Surrogate-model predictions

formula & symmetry & system & functional & binding energy (positive if they attract) (Mg_Si(-1) + N_Si(+1) → Mg_Si–N_Si(0)) [eV] \\
\hline
β-Si3N4 & P63/m, No. 176 & Mg–N defect pair (MgSi–NSi) & estimated hybrid DFT (HSE06) & 2.05 \\